# ML estimates for materials that may not exist

[ML-GGA-PBEsol] Ca4La6SnPt6Pb2 (space group Cmmm, #65): resistivity ρ at 300 K = 84 micro-ohm cm
[ML-r²SCAN] ScHgIn (space group P63/mmc): resistivity ρ at 300 K = 37.6 micro-ohm cm
[ML-GGA-PBEsol] SnGdSe2 (space group R-3m, #166): resistivity ρ at 300 K = 56 micro-ohm cm
[ML-r²SCAN] PtNbC2 (space group P4/mmm, #123): resistivity ρ at 300 K = 31.6 micro-ohm cm
[ML-r²SCAN] Sc8C5 (space group R-3m): resistivity ρ at 300 K = 57 micro-ohm cm
[ML-r²SCAN] ScRhGa (space group P3m1, #156): resistivity ρ at 300 K = 38.5 micro-ohm cm
[ML-r²SCAN] Au2VSb (space group Pmma, #51): resistivity ρ at 300 K = 57 micro-ohm cm
[ML-GGA-PBEsol] YV5 (space group P6/mmm, #191): resistivity ρ at 300 K = 106 micro-ohm cm